These calculated values have been blurred a little, so none is exact.

For tin substituted for germanium or silicon at the interface of Si0.5Ge0.5 grown on Si(001) (impurity sheet density 1.69×10¹⁴ cm⁻²) (remark: the alloy is an ordered stand-in), the approximate r²SCAN energy on the substitutional site in the first atomic layer of Si relative to the main interface site is about -0.03 eV.
The approximate r²SCAN prediction for the segregation energy from bulk In0.25Ga0.75N of a substitutional Cd impurity (Ga or In site) at the In0.25Ga0.75N/GaN(0001) interface (impurity sheet density 2.85×10¹⁴ cm⁻²) (remark: a nearly equal site gives another shift) is 0.04 eV.
The entry for the Sn_Si-Fe_i associate in Si records the approximate HSE06 complex binding energy (neutral defects, positive means attraction) as about -0.3 eV.
For the Sc3In/O-terminated diamond(110) interface (remark: this method failed its lab check), approximate r2SCAN with HSE06 band edges gives the n-SBH as 2.9 eV.
This section concerns V_S in zinc-blende ZnS, whose metastable charge-state transition level (0/+1) under the CBM in approximate HSE06 is about 1.9 eV.
The entry for an AlAsSb (37.5% Sb)/In0.5625Al0.4375As0.6875Sb0.3125 heterostructure, pseudomorphic on InP(001) records the approximate HSE06 with spin–orbit coupling valence band offset Ev(AlAs0.625Sb0.375) − Ev(In0.5625Al0.4375As0.6875Sb0.3125) as -0.3 eV.
[approximate HSE06] The complex binding energy (EF at the CBM, positive means attraction) for the H_i-O_i associate in monoclinic ZrO2 (P21/c) is about -0.35 eV.
The value we adopt for the approximate r²SCAN Em (3D, upper bound) of Pt_i diffusion in rutile GeO2 (q=+2) is about 1.40 eV.
Approximate HSE06 complex binding energy (EF at the VBM, positive means attraction) for the H_i-H_i associate in gallium antimonide GaSb: about 0.92 eV.
The value we adopt for the approximate r²SCAN Em (3D) of Zr_i diffusion in zinc telluride ZnTe (q=+2, unpaired electrons: 2) (remark: The search reached its limit of time before it had tried every likely hop, so a lower path is likelier than usual; If the spin changes on the way, to 0 unpaired electrons, the barrier in r2SCAN could be as low as 1.25 eV) is about 1.8 eV.
The p-SBH obtained with approximate r2SCAN with HSE06 band edges for the Zr2Pd/aluminum nitride (000-1) interface (remark: this method failed its lab check) is 4.4 eV.
